{"compound": "amorphous Se69Mg31 oxynitride with 29% N", "method": "an ML model of a learned potential", "density ρ [g/cm3]": 3.73}
{"compound": "Rb3K(CO3)2 (10-11)", "space_group": "P-3m1", "method": "ML-DFT (r2SCAN)", "γ_surf [J/m^2]": 0.29}
{"compound": "Cu2NiSe2", "space_group": "Ibam", "system": "(110) surface", "method": "an ML model of the study of adsorption in HSE06+D4 (starting from r2SCAN's structures)", "adsorption energy of sulfur from HSE06 with the D4 dispersion correction [eV]": 0.35}
{"compound": "amorphous Ba-Al-Co-H (13 at.% Al, 10 at.% Co and 5 at.% H, balance Ba, density 1.827 g/cm³)", "method": "ML-r2SCAN+rVV10", "remark": "a learned potential made the glass", "elastic modulus [GPa]": 17.9}
{"compound": "Sc4RbTe", "space_group": "Pnma", "system": "neutral Te vacancy, Te-rich", "method": "ML-r2SCAN+rVV10", "defect formation energy [eV]": 4.29}
{"compound": "KSb3O8", "space_group": "Pmn21", "method": "ML-hybrid DFT (HSE06)", "predicted energy band gap [eV]": 3.22}
{"compound": "Sr3Nb2VO9", "space_group": "P-3m1", "method": "ML-r2SCAN+U", "electron effective mass m* [m0]": 0.84}
{"compound": "K(110)/C49-type TiSi2(001) interface", "method": "ML-r2SCAN+rVV10", "remark": "this method failed a lab check", "interfacial cleavage energy [J/m^2]": 0.91}
{"compound": "Ni5Hg3", "space_group": "P63/mcm", "method": "ML-DFT (r2SCAN)", "compression modulus [GPa]": 131}
{"compound": "Hf2Ga on AlAs(001)", "method": "ML-r2SCAN with HSE06 band edges", "remark": "this method failed a lab check", "Schottky barrier height for electrons [eV]": 0.73}
{"compound": "Co5In3", "space_group": "C2/c", "system": "cobalt vacancy migration, path: the easiest", "method": "ML-r2SCAN on a learned potential's paths", "diffusion barrier [eV]": 1.16}
{"compound": "RuSi2O6", "space_group": "P21", "system": "(Si_Ru + Ru_Si) defect complex, charge: 0", "method": "ML-DFT (r2SCAN)", "swap energy ΔE_swap for two nearby atoms [eV]": 2.72}
{"compound": "Fm-3m PbSe(110) on P63/m Ca5P3O12F(0001)", "method": "ML-r2SCAN+rVV10 with HSE06 band edges", "valence band offset Ev(PbSe) − Ev(Ca5P3O12F) [eV]": 3.26}
{"compound": "Dy2Mn3Si5 (100)", "space_group": "P4/mnc", "method": "ML-RPBE", "E_ads of OH (RPBE) [eV]": -1.64}
{"compound": "Ca2CuScO3S", "space_group": "P4/nmm", "method": "ML-DFT (r2SCAN)", "hole effective mass [m0]": 1.42}
{"compound": "amorphous bismuth tellurium titanium oxide (Te/(Bi+Te+Ti) = 0.33, Ti/(Bi+Te+Ti) = 0.1)", "method": "ML-r2SCAN+rVV10", "remark": "a learned potential made the glass", "elastic modulus [GPa]": 45.7}